Estimates, from a fitted model

Columns: ML-estimated phonon thermal conductivity [W/m·K]; ML-estimated bulk modulus [gigapascals]; ML-estimated melting point T_m [K]; ML-estimated elastic modulus [GPa]
GdCu2Sn2 = 2.7 80 1305 100
BiV0.75P0.25O4 (space group P21/m) = 1.1 73 1188 90
BaZn4Ag2Sb2P2 = 1.5 58 1208 80
As2Mg2Sr = 5.8 48.6 1755 90
AlAs0.01N0.99 = 140 209 2743 320
Ni2PtTe2 = 2.8 92 1240 90
AlIn3As4 = 12 63 1267 78
SbSnTe3 = 0.57 34.8 791 41
LiMnP = 5.6 49.0 1400 90
Cu0.55Au0.45InTe2 = 1.5 43.1 981 48
Be(ScSe2)2 (space group Fd-3m) = 3.7 73 1660 79
HfSb2Zn2 = 2.2 62 1125 90
Ba2Cu3O6Tb = 3.6 91 1742 130
BiC3Ge (space group No. 148) = 10 62 1167 100
Pr0.9Ru0.01Fe3.99Sb12 = 1.3 90 1201 140
Cu2PtTe2 = 2.1 69 1095 60